These calculated values have been blurred a little, so none is exact

Within approximate HSE06, the In_Hf substitutional defect and the La-on-Hf substitution on neighbouring sites in monoclinic HfO2 (remark: the host may rearrange around In_Hf–La_Hf(+1); a lower state of In_Hf–La_Hf(+1) may be missing; the host may rearrange around In_Hf(+1)) is found to have an energy released by the reaction In_Hf(+1) + La_Hf(0) → In_Hf–La_Hf(+1) of 0.58 eV.
Substitutional Li on the Al site next to the Mg-on-Al substitution in wurtzite AlN was studied in approximate HSE06, where its transition level above valence band (-2/-3) equals 2.69 eV.